Approximate values from a learned model for real and hypothetical materials (not simulated directly):

With ML-DFT (r2SCAN), we obtain for Sr2Pt2Cu (space group Immm) an estimated band gap of 0.0 eV. With ML-DFT-PBEsol, we obtain for NaCu16Ge3O17 (space group Imm2, orthorhombic) an estimated band gap of 0.0 eV.